crystal  space group  case  theory  remark  result
tetragonal Sc₈InAg₃O₂  P4₂mc  -  ML-r2SCAN, quasi-harmonic to first order  -  mean linear thermal expansion coefficient at 300 K from r2SCAN 11.6 10⁻⁶/K
orthorhombic Lu₂SeS₂  Pbcn  -  ML-r2SCAN and r2SCAN+rVV10  -  εs 14.3
In0.5625Al0.1875Ga0.25As/MgS0.8125Se0.1875 on InP(001)  -  -  ML-HSE06+SOC  this method failed a lab check  conduction band lineup (MgS₀.₈₁₂₅Se₀.₁₈₇₅ measured from In₀.₅₆₂₅Al₀.₁₈₇₅Ga₀.₂₅As) 0.95 eV
tetragonal Cu₂Ag₃Sb₄  I4mm  (0 0 1)-oriented surface  an ML model of the study of adsorption in HSE06+D4 (starting from r2SCAN's structures)  -  HSE06-D4 adsorption energy of CO -0.35 eV
cubic Mg₆MnS₈  Fm3̄m  300 K  ML-r²SCAN  -  lattice thermal conductivity κ_pure of isotopically pure material 5.9 W/(m K)
rhombohedral Ca₆BiAl(BO₃)₆  R3̄  Bi–Ca exchange defect, charge: 0  ML-r²SCAN  -  formation energy of a pair of neighbouring anti-site defects 0.48 eV
CaZn2Se3  Cc  -  ML-r²SCAN  -  electronic part of the relative permittivity (εel) 5.41
tetragonal TbPO₄  I4₁/amd  300 K  ML-r²SCAN  -  lattice thermal conductivity κ_pure of isotopically pure material 16.3 W/(m K)
Ba₅₀W₅₀ glass  -  -  ML-r²SCAN  a learned potential made the glass  mass density ρm 6.79 g/cc
Gd₃BiO₃(001) grown on CaTi₂O₄(010)  -  -  ML-r2SCAN+rVV10  this method failed a lab check  work of separation per unit area 1.85 J/m²
amorphous Sc56Bi44 oxide  -  -  ML-r2SCAN+rVV10  a learned potential made the glass  mass density ρm 6.40 g/cc
rhombohedral Pr₂Fe₁₇S₃  R3̄m  -  ML-r²SCAN  -  modulus of elasticity in shear 62 GPa
orthorhombic Mg₂PdAu₅  Pbam  (2 0 1)-oriented surface  ML-r²SCAN  -  surface energy σ 1.03 J/m²
AlP₀.₃₁₂₅As₀.₆₈₇₅/Al₀.₅Ga₀.₅As₀.₁₈₇₅P₀.₈₁₂₅ interface on a (001) GaAs substrate  -  -  ML-HSE06+SOC  this method failed a lab check  conduction band lineup (Al₀.₅Ga₀.₅As₀.₁₈₇₅P₀.₈₁₂₅ measured from AlAs₀.₆₈₇₅P₀.₃₁₂₅) 0.01 eV
W3Rh3Pt2  C2/m  -  ML-HSE06  -  predicted bandgap 0.00 eV
trigonal EuNbP₂O₈  P3̄m1  -  ML-HSE06  -  predicted bandgap 0.79 eV
cubic Zn₈B₁₂O₂₅  P4̄3m  -  ML-r²SCAN  without LO-TO splitting  ω_max(Γ) 1154 cm⁻¹
TeO₂-SiO₂-Nb₂O₅ glass (molar ratio 45.6:37.4:17)  -  -  ML-r2SCAN with HSE06's shift  a learned potential made the glass; this method failed a lab check  predicted Tauc gap 3.88 eV
Mg5Mn6Ag2Ge6B6  I-4m2  -  ML-r²SCAN  -  bulk modulus B 96 GPa
KNb₀.₅Ta₀.₅O₃/PbSnO₃ interface on a (001) LaSc₀.₅In₀.₅O₃ substrate  -  -  an ML model of a dielectric-dependent hybrid+SOC  this method failed a lab check  conduction band lineup (PbSnO₃ measured from KTa₀.₅Nb₀.₅O₃) 0.29 eV
Te₄₇Si₂₅Ga₂₂As₆ glass  -  -  ML-r2SCAN+rVV10  a learned potential made the glass  Young's modulus E 32.5 GPa
a-HfO₂–HfSc interface  -  -  ML-r²SCAN  a learned potential made the glass  work of separation with slabs frozen at the interface geometry 4.04 J/m²
hexagonal FeAs  P6̄m2  As–Fe exchange defect, charge: 0  ML-r²SCAN  -  formation energy of a pair of neighbouring anti-site defects 3.86 eV
Li6CaVGaO8  P4/mmm  -  ML-r²SCAN  without LO-TO splitting  ω_max(Γ) 774 cm⁻¹
Ta₂AlC(0001) grown on CuGaSe₂(110)  -  -  ML-r2SCAN+rVV10  this method failed a lab check  work of separation per unit area 2.77 J/m²
interface between a-P₂O₅ and InP  -  -  ML-r2SCAN with hybrid band edges  a learned potential made the glass; this method failed a lab check  conduction band offset (P₂O₅ relative to InP) 4.77 eV
As₄₄S₂₆Sb₁₈Ga₁₂ glass  -  -  an ML model of a learned potential  -  ρ_mass 4.57 g/cc
monoclinic Be₂GaGeSiN₅  C2  (2 0 1̄)-oriented surface  ML-r²SCAN  -  surface energy σ 2.46 J/m²
MgIn4Sn  P-6m2  (10-11) surface  ML-r²SCAN  -  work function Φ 3.97 eV
trigonal Sr₇Al₁₃  P3̄m1  (011̄1)-oriented surface  ML-r²SCAN  -  work function Φ 2.71 eV
TlInSe2  I4/mcm  -  ML-r2SCANh  without LO-TO splitting  ω_max(Γ) 229 cm⁻¹
Si₀.₇₃Al₀.₂₇O₁.₀₉N₀.₅₁ glass  -  -  ML-r²SCAN  a learned potential made the glass  formation energy E_f -2.27 eV/atom